Estimates for ideal, clean interfaces

Compound & Method & Interfacial work of separation [J/m2] \\
\hline
CdCl$_2$(0001) [R$\bar{3}$m] on a NaCl(100) [Fm$\bar{3}$m] substrate & estimated r2SCAN+rVV10 & 0.17 \\
Ti(10$\bar{1}$0) [P6$_3$/mmc] on a MoP(10$\bar{1}$1) [P$\bar{6}$m2] substrate & estimated r2SCAN+rVV10 & 4.77 \\